Estimates for ideal, clean interfaces

We ran surrogate r2SCAN+rVV10 on TiW(110) [bcc (110)] on NiSb2(101) and found that its work of separation is 2.8 J/m². We ran surrogate r2SCAN+rVV10 on LaPd3(111) on Na3As(10-10) (remark: this method failed a lab check: work of separation) and found that its work of separation is 0.97 J/m². When ZrRh3(110) on Na(100) is calculated with surrogate r2SCAN+rVV10, the work of separation is 1.67 J/m². When ScB12(111) on Ti2AlC(0001) is calculated with surrogate r2SCAN+rVV10, the work of separation is 8.41 J/m². When Zr(0001) on ScRh3(110) is calculated with surrogate r2SCAN+rVV10, the work of separation is 5.19 J/m². We ran surrogate r2SCAN+rVV10 on Y(0001) on KMgF3(110) (cubic perovskite structure) (remark: this method failed a lab check: a work of adhesion's change between two substrates) and found that its work of separation is 0.9 J/m². When In(110) on hexagonal Co(10-10) is calculated with surrogate r2SCAN+rVV10, the work of separation is 2.43 J/m². We ran surrogate r2SCAN+rVV10 on K3P(10-10) on hexagonal CuAlO2(11-20) and found that its work of separation is 0.78 J/m².